Q: What does ML-r²SCAN give for rhombohedral N6Si3Y2 [R-3c, #167]?
A: The bulk/shear modulus ratio is 2.00.